# Properties predicted by machine learning for materials that may not exist (not simulated directly)

formula  symmetry  functional  Drude plasma energy ħΩ_p [eV]
Bi3Sn3W23  Pma2  ML-r2SCAN+rVV10  3.45